These calculated values have been blurred a little, so none is exact

approximate hybrid DFT (HSE06) gives the complex formed by a missing oxygen atom and lanthanum incorporated on the aluminum sublattice in alpha-Al2O3 (R-3c) a (0/-) level relative to the valence band maximum of 7.15 eV. approximate hybrid DFT (HSE06) gives the complex formed by titanium incorporated on the hafnium sublattice and nitrogen incorporated on the oxygen sublattice in polar orthorhombic HfO2 (Pca21) a (-/2-) level relative to the valence band maximum of 4.3 eV. approximate hybrid DFT (HSE06) predicts that the complex formed by lanthanum incorporated on the hafnium sublattice and fluorine incorporated on the oxygen sublattice in ordered Hf0.5Zr0.5O2 (Pc) (ordered mixed crystal) (remark: the host may rearrange around F_O–La_Hf(+2)) has a (2+/+) level relative to the valence band maximum of 0.56 eV. approximate hybrid DFT (HSE06) predicts that the complex formed by manganese incorporated on the gallium sublattice and germanium incorporated on the gallium sublattice in GaN has a (2+/+) level relative to the valence band maximum of 0.32 eV. approximate hybrid DFT (HSE06) predicts that the complex formed by niobium incorporated on the zirconium sublattice and fluorine incorporated on the oxygen sublattice in monoclinic ZrO2 has a (+/0) level relative to the valence band maximum of 4.49 eV. approximate hybrid DFT (HSE06) predicts that the complex formed by zirconium incorporated on the aluminum sublattice and carbon incorporated on the nitrogen sublattice in AlN has a (3+/+) level relative to the valence band maximum of 0.11 eV. approximate hybrid DFT (HSE06) gives the complex formed by a missing oxygen atom and boron incorporated on the magnesium sublattice in MgO (remark: B_Mg–v_O can rearrange into a lower defect) a (+/0) level relative to the valence band maximum of 5.33 eV. approximate hybrid DFT (HSE06) gives B on C's site next to B on Si's site in 4H-SiC (P63mc) a (-/2-) level relative to the valence band maximum of 1.61 eV.